ML estimates (not simulated directly):

According to ML-r2SCAN shifted to the HSE06 gap, trigonal F6InPtRb (P312) has an optical absorption coefficient for vertical transitions at a wavelength of 589 nm of 0 per μm. At the ML-r2SCAN shifted to the HSE06 gap level, orthorhombic CaCuSeTe2Y (Cmcm) shows an optical absorption coefficient for vertical transitions at a wavelength of 589 nm of 2 per μm. At the ML-r2SCAN shifted to the HSE06 gap level, monoclinic Hf3O12Pb4Ti (P2_1/c) shows an optical absorption coefficient for vertical transitions at a wavelength of 589 nm of 0 per μm. At the ML-r2SCAN shifted to the HSE06 gap level, monoclinic Cs2O4Zn3 (C2/c) shows an optical absorption coefficient for vertical transitions at a wavelength of 589 nm of 0 per μm.